Machine-learned estimates follow: all values approximate what the named method would give, and none is a calculation or measurement. Some random noise has been added.

Going by ML-r2SCAN, the solute segregation energy (energy with the dopant at its preferred interface site less that with it in the semiconductor) for the W_i defect at the boundary between SiGe (100) and a film of Tm (hcp) (remark: an idealized interface) should be about -2.0 eV.
Method: ML-r²SCAN+rVV10; property: relaxed adhesion energy (work per area to split the interface, minimized over which surface keeps the impurity); structure: the interface between Au (111) and Sc₂O₃ (110) (bixbyite structure) containing 0.89 ML of fluorine (remark: this method failed a lab check: a work of adhesion's change between two substrates); value: about 1.5 J m-2.
For Ga_Sr-S_O in tetragonal strontium titanium trioxide (I4/mcm), the ML-HSE06 binding energy (positive if they attract) (between neutral defects) is about 1.9 eV.
This section concerns Y (0001) on HfC (001) (rock salt structure) with phosphorus impurities at 7.5e14 cm⁻² between them (remark: not checked against measurements), whose relaxed separation energy per unit area in ML-r2SCAN is about 1.6 J m-2.
Turning to a pair made of substitutional Au on the Zn site and Sc in an interstitial position in ZnTe, the ML-HSE06 binding energy E_b (neutral pair from neutral constituents, > 0 is attractive) amounts to about 2.3 eV.
